# Properties predicted by machine learning for materials that may not exist (not first-principles results)

compound, symmetry, case, functional, remark, result
Gd2TaO5, P-1, "neutral O vacancy, O-rich", ML-r2SCAN, -, defect formation energy 6.3 eV
lanthanum scandium aluminum oxide (LaScAl₂O₆), No. 88, -, ML-r2SCAN, -, G 75 GPa
barium magnesium oxide (BaMgO₂), No. 63, oxygen vacancy (VO), ML-HSE06, further charges may be stable, (+/0) defect level above the top of the valence band 3.4 eV
MgMnAg₇Au₇ intermetallic, No. 164, -, ML-r2SCAN, -, E_f -0.2 eV per atom
"NaSbO₃/KTaO₃ heterojunction, coherently strained to (001)-oriented BiAl₀.₇₅Lu₀.₂₅O₃", -, -, an ML model of a dielectric-dependent hybrid + spin-orbit coupling, this method failed a lab check, valence band offset ΔEv (positive if lower in KTaO₃) -0.7 eV
Ti₄RuOs₃ intermetallic, No. 229, -, ML-r2SCAN, -, plasma energy 4.5 eV
amorphous Si57Al43 oxynitride with 26% N, -, -, ML-r²SCAN+rVV10, a learned potential made the glass, per-atom formation energy -2.5 eV per atom
Ta3Nb28VPd4, P-1, -, ML-r2SCAN, -, G 57 GPa
Zr6CuAl, I41md, -, ML-r2SCAN, -, predicted VBM–CBM gap 0.0 eV
"Si₁₋ₓGeₓ (x = 0.90625)/GaP₁₋ₓSbₓ (x = 0.375) heterojunction, coherently strained to (001)-oriented Al₀.₀₆₂₅Ga₀.₉₃₇₅P", -, -, ML-HSE06 + spin-orbit coupling, this method failed a lab check, conduction band offset ΔEc (positive if lower in Si₀.₀₉₃₇₅Ge₀.₉₀₆₂₅) 0.0 eV
Al6 Ba6 Ge1 Hf1 In2 Se21, No. 2, -, ML-r2SCAN, -, predicted VBM–CBM gap 1.8 eV
Hf1 La2 O9 Si1 Ti1, No. 2, -, ML-r2SCAN, -, G 55 GPa
P4mm BaTiO3(110) on Pm-3m KHgF3(100), -, -, ML-r²SCAN+rVV10 with HSE06 band edges, -, valence band offset ΔEv (positive if lower in KHgF₃) 0.8 eV
Ce1 Er1 In1 O7 Zr1, No. 6, -, ML-r²SCAN+U, without LO-TO splitting, highest optical phonon frequency at Γ 674 cm^-1
"a-P–Te–Zn–O (21.7 at.% P, 5.3 at.% Te, 4 at.% Zn and 68.9 at.% O)", -, -, ML-r²SCAN+rVV10, a learned potential made the glass, mass density 3.5 g/cm^3
Ca1 Fe1 N4 Nb1 Ru1 (101) surface, No. 113, -, ML-r2SCAN, -, work function Φ 3.6 eV
interface between GdSi and AlN(000-1), -, -, ML-r2SCAN, -, interfacial energy σ 1.8 J m-2
S1 Si1 Te1, No. 14, molybdenum substitutional on silicon (MoSi), "an ML model of the study of a defect (r²SCAN+rVV10, against HSE06's band edges)", further charges may be stable, "defect formation energy (DFE) with EF at the center of the band gap, under defect-favoring growth conditions 2.4 eV"
4H-SiC channel with an a-Ta₀.₇Ca₀.₃O₂.₀₅ dielectric, -, -, ML-r²SCAN with hybrid band edges, a learned potential made the glass; this method failed a lab check, conduction-edge offset (Ta₀.₇Ca₀.₃O₂.₀₅ minus 4H-SiC) 0.3 eV
Ca2 Hf1 S2 Se2, No. 55, -, ML-r²SCAN+rVV10, -, electron effective mass 0.6 m0
cubic TiCoSb(110) with an orthorhombic Ag₂GeO₃(001) overlayer, -, -, ML-r²SCAN+rVV10 with HSE06 band edges, -, valence band offset ΔEv (positive if lower in TiCoSb) -0.7 eV
Nb2 S1 Te3 (02-21) surface, No. 156, -, an ML model of the study of adsorption in HSE06 (starting from r²SCAN's structures), -, HSE06 ΔE_ads(H) -0.3 eV
ZrTi4Al7Rh12, I4/mmm, -, ML-r2SCAN, -, predicted VBM–CBM gap 0.0 eV
Na2 O6 Rb4 Te1, No. 14, -, ML-r2SCAN, -, optical permittivity ε_opt 2.9
lithium magnesium indium selenide (LiMg₂InSe₄), No. 8, gallium substitutional on indium (GaIn), ML-r²SCAN+rVV10 with HSE06 band edges, further charges may be stable, (0/−) defect level above the top of the valence band 2.4 eV
MoCoB metallic glass (atomic ratio Mo:Co:B = 57:25:18), -, -, ML-r2SCAN, a learned potential made the glass, per-atom formation energy 0.1 eV per atom
tetragonal Zn₃P₂(001) with an orthorhombic CoAsS(010) overlayer, -, -, ML-r²SCAN+rVV10 with HSE06 band edges, -, valence band offset ΔEv (positive if lower in Zn₃P₂) -0.9 eV
Ta₂Se–GaSe monolayer interface, -, -, ML-r²SCAN+rVV10 with HSE06 band edges, this method failed a lab check, Schottky barrier to the conduction band 0.5 eV
La6Tl3Pt5Se6S, P2, -, ML-r²SCAN+rVV10, -, predicted VBM–CBM gap 0.0 eV
calcium bismuth ruthenium oxide (Ca₂BiRuO₆), No. 14, -, ML-HSE06, -, predicted VBM–CBM gap 1.5 eV
C1 Se2 Zr3, No. 12, -, ML-r2SCAN, -, plasma energy 2.8 eV
"GaAs₁₋ₓSbₓ (x = 0.375)/InₓGa₁₋ₓP (x = 0.9375) heterojunction, coherently strained to (001)-oriented GaAs", -, -, ML-HSE06 + spin-orbit coupling, this method failed a lab check, conduction band offset ΔEc (positive if lower in GaAs₀.₆₂₅Sb₀.₃₇₅) -0.2 eV